Approximate values from a learned model for materials that may not exist.

With ML-r2SCAN, we obtain for PaSb3As2O15 [Cm] a hole mass (along c) of 4 m_e.
With ML-r2SCAN+rVV10, we obtain for KNa2Sc3Cl12 [P2/m, #10] a hole mass (along c) of 6 m_e.
Calculations on Rb3Ag3PbCl8 [R-3m, #166] with ML-r2SCAN+rVV10 yield a hole mass (along c) of 9 m_e.
Calculations on CsRbPbF6 [P312, #149] with ML-r2SCAN yield a hole mass (along c) of 25 m_e.
Calculations on Be2SiGePt2O10 [P-1, #2] with ML-r2SCAN yield a hole mass (along c) of 2.2 m_e.
With ML-r2SCAN+rVV10, we obtain for Pr3CCl5 [P321] a hole mass (along c) of 3 m_e.
Calculations on SrCdOSe [P-1, #2] with ML-r2SCAN yield a hole mass (along c) of 1.4 m_e.
With ML-r2SCAN, we obtain for Ba2EuB6O12 [I-4m2, #119] a hole mass (along c) of 42 m_e.